Machine-learning estimates, not calculations

At the surrogate HSE level, a potassium interstitial defect neighboring an arsenic-on-silicon substitution (K$_\text{i}$–As$_\text{Si}$) in α-quartz SiO$_{2}$ [P3$_{2}$21] (remark: shallow levels aren't counted) shows a (+/0) charge transition level below the CBM of 4.76 eV. According to surrogate HSE, a silicon-on-hafnium antisite neighboring a magnesium-on-hafnium substitution (Si$_\text{Hf}$–Mg$_\text{Hf}$) in hafnon (HfSiO$_{4}$) has a pair binding energy (energy cost of separating the pair) for E$_{F}$ at the VBM of 0.48 eV.